These calculated values have been blurred a little, so none is exact.

For a pair made of a vacancy on the O sublattice and a N-for-O substitution (VO–NO) in alpha-Al2O3, the transition level above valence band (0/-1) expected from approximate DFT (r2SCAN) is 3.81 eV.
Using approximate hybrid DFT (HSE06), we find that the transition level above valence band (0/-1) for Be on Ga's site next to Be on Ga's site in beta-Ga2O3 (C2/m) is 1.50 eV.
Within the approximate DFT (r2SCAN) approximation, the transition level above valence band (-1/-3) for a pair made of a Sc-for-Hf substitution and a C-for-O substitution (ScHf–CO) in HfO4Zr (Pc, ordered alloy structure) takes the value about 2.7 eV.
Checked the approximate DFT (r2SCAN) transition level above valence band (+4/+3) for C on N's site next to C on N's site in wurtzite AlN (P63mc) (remark: C_N–C_N(+4) may not be converged; C_N–C_N(+3) may not be converged) and got about 0.11 eV.
Using approximate PBE0, we find that the transition level above valence band (0/-2) for C on Si's site next to Ge on Si's site in alpha-quartz SiO2 (P3221) (remark: the host may rearrange around C_Si–Ge_Si(-2)) is 7.2 eV.
In this work, the transition level above valence band (0/-2) for the O self-interstitial (O(i)) in HfO2 (Pca21) at the approximate hybrid DFT (HSE06) level is about 2.15 eV.
In the case of F on O's site next to a vacancy of Ti in anatase TiO2 (I41/amd) (remark: the host may rearrange around F_O–v_Ti(+2); the host may rearrange around F_O–v_Ti(+1)), the transition level above valence band (+2/+1) from approximate hybrid DFT (HSE06) is 1.05 eV.
System: a Fe-for-Al substitution (FeAl) in AlN; functional: approximate hybrid DFT (HSE06); transition level above valence band (0/-1): 3.37 eV.
Q: What is the approximate hybrid DFT (HSE06) transition level above valence band (-1/-2) for a pair made of the O interstitial and a Mg-for-Si substitution (O(i)–Mg(Si)) in 4H-CSi? A: about 2.6 eV.
When a vacancy on the Ga sublattice (VGa) in GaSb is treated with approximate DFT (r2SCAN), the transition level above valence band (-2/-3) is 0.3 eV.
For the transition level above valence band (+2/0) of Si on Ga's site next to interstitial H in zinc-blende GaAs (F-43m), approximate hybrid DFT (HSE06) yields -0.16 eV.
In the approximate hybrid DFT (HSE06) description of As on Si's site next to F on O's site in α-quartz SiO2 (P3221), the transition level above valence band (+2/0) is 2.10 eV.
Checked the approximate hybrid DFT (HSE06) transition level above valence band (+4/+3) for N on O's site next to Y on Hf's site in monoclinic HfO2 (P21/c) and got about 0.66 eV.
